Output of a DFT surrogate for known or invented materials:

At the ML-r2SCAN meta-GGA level, FeNb$_2$Sn (Ama2) shows a phonon-limited resistivity at 300 K of 115 μΩ cm.
At the ML-r2SCAN meta-GGA level, LiTi$_{12}$SiNi$_2$C$_3$ (Pmc2$_1$) shows a phonon-limited resistivity at 300 K of 120 μΩ cm.
According to ML-r2SCAN meta-GGA, Zr$_4$TaC$_5$ (I4/mmm) has a phonon-limited resistivity at 300 K of 22.7 μΩ cm.
At the ML-r2SCAN meta-GGA level, Sc5P4Se (I4/mmm) shows a phonon-limited resistivity at 300 K of 17.9 μΩ cm.
According to ML-PBEsol + SOC, KNiSn$_2$Au (C2) has a phonon-limited resistivity at 300 K of 32.2 μΩ cm.
According to ML-r2SCAN meta-GGA, AlCuSn$_6$O$_4$ (P$\bar{4}$2m) has a phonon-limited resistivity at 300 K of 44.9 μΩ cm.
At the ML-r2SCAN meta-GGA level, PtY6O4 (I4/mmm) shows a phonon-limited resistivity at 300 K of 71 μΩ cm.
According to ML-r2SCAN meta-GGA, LiTi$_2$Ru (P6$_3$/m) has a phonon-limited resistivity at 300 K of 62 μΩ cm.
At the ML-r2SCAN meta-GGA level, Ti$_3$Nb$_2$As$_3$N$_2$ (Fm$\bar{3}$m) shows a phonon-limited resistivity at 300 K of 89 μΩ cm.
According to ML-r2SCAN meta-GGA, CaNi$_2$Al$_{10}$ (Cmcm) has a phonon-limited resistivity at 300 K of 22.5 μΩ cm.
At the ML-r2SCAN meta-GGA level, HfMoNi$_6$ (P$\bar{6}$m2) shows a phonon-limited resistivity at 300 K of 29.9 μΩ cm.
At the ML-r2SCAN meta-GGA level, Y2InZrN2 (P63/mmc) shows a phonon-limited resistivity at 300 K of 35.5 μΩ cm.
According to ML-r2SCAN meta-GGA, Sc$_{10}$Ta$_2$V$_6$N$_{17}$ (R$\bar{3}$m) has a phonon-limited resistivity at 300 K of 68 μΩ cm.
According to ML-r2SCAN meta-GGA, ThSc$_2$In$_3$Ni (R3) has a phonon-limited resistivity at 300 K of 77 μΩ cm.
According to ML-r2SCAN meta-GGA, Bi$_2$MoO$_5$ (C2/m) has a phonon-limited resistivity at 300 K of 67 μΩ cm.
According to ML-r2SCAN meta-GGA, SmLaMn (Pnma) has a phonon-limited resistivity at 300 K of 189 μΩ cm.